Machine-learning estimates, not calculations

Within estimated r2SCAN, diffusion of interstitial Ti in wurtzite GaN in P6$_{3}$mc (q=+4) is found to have a migration barrier of 1.76 eV.